ML-r2SCAN+rVV10 with HSE06 band edges predicts that monolayer HfS2 on Sb(01-12) (remark: this method failed a lab check) has a φ$_{Bn}$ of 0.25 eV.
ML-r2SCAN+rVV10 with HSE06 band edges predicts that ML PtTe$_{2}$/NbC (100) (remark: this method failed a lab check) has a φ$_{Bn}$ of 0.50 eV.
ML-r2SCAN+rVV10 with HSE06 band edges predicts that ML α-In$_{2}$Se$_{3}$ (tetrahedral In down)/Zr (0001) (remark: this method failed a lab check) has a φ$_{Bn}$ of 0.56 eV.
ML-r2SCAN+rVV10 with HSE06 band edges gives monolayer HfSe2 on Sn(100) (remark: this method failed a lab check) a φ$_{Bn}$ of 0.23 eV.